Compound, Space group, System, Functional, Remark, Result
W3Zr/a-SiO2, -, -, ML-r2SCAN meta-GGA, a learned potential made the glass, unrelaxed work of separation 2.41 J/m^2
Ca2Bi4Zn3, Cmcm, -, ML-r2SCAN meta-GGA, -, predicted electronic band gap 0.00 eV
Cd4MgPb2BaO8, #139, -, ML-r2SCAN meta-GGA, -, unscreened plasma frequency 1.63 eV
sodium palladium oxide (Na2PdO3), #12, -, ML-HSE06 hybrid DFT, -, predicted electronic band gap 2.83 eV
CuZn(110) on NaF(001) (rock salt structure), -, -, ML-r²SCAN+rVV10, this method failed a lab check, ideal work of separation 0.32 J/m^2
Mg-Mn-Pt compound MgMn4Pt15, #123, -, ML-r2SCAN meta-GGA, -, unscreened plasma frequency 4.94 eV
junction between In0.125Ga0.875As0.8125P0.1875 and Al0.4375Ga0.5625As0.3125P0.6875 grown on InP(001), -, -, ML-HSE06 + spin-orbit coupling, this method failed a lab check, CBO (Al0.4375Ga0.5625As0.3125P0.6875 relative to In0.125Ga0.875As0.8125P0.1875) 0.27 eV
junction between In0.4375Ga0.5625As0.25Sb0.75 and Al0.125Ga0.875As0.9375P0.0625 grown on In0.0625Al0.4375Ga0.5As0.5Sb0.5(001), -, -, ML-HSE06 + spin-orbit coupling, this method failed a lab check, VBO (In0.4375Ga0.5625As0.25Sb0.75 relative to Al0.125Ga0.875As0.9375P0.0625) 0.64 eV
RaK2Si5S12, #127, -, ML-r2SCAN meta-GGA, -, ΔHf -1.13 eV/atom
Zr-Ti-Mn compound ZrTi2Mn3, #160, -, ML-r2SCAN meta-GGA, -, incompressibility 79 GPa
Cu(001) on TiSi2(001) (C49 structure), -, -, ML-r²SCAN+rVV10, this method failed a lab check, ideal work of separation 3.20 J/m^2
Nb2AlGaO8, P3121, "Si on Ga's site, in the growth that favours it most", ML-r²SCAN with HSE06 band edges, further charges may be stable, midgap formation energy -0.35 eV